Machine-learning estimates, not calculations

{"formula": "film of Al (111) (Fm-3m) on BiSe2 (100) (C2/m)", "xc": "ML-estimated r²SCAN+rVV10", "remark": "this method failed a lab check: work of separation", "W_sep [J m-2]": 1.14}